# Approximate values from a learned model

formula, theory, remark, refractive index n at λ = 633 nm
"a-SiO₂-La₂O₃-K₂O (20.4 mol% La₂O₃ and 7 mol% K₂O, balance SiO₂)", ML-r²SCAN with HSE06's shift, a learned potential made the glass; this method failed a lab check, 1.695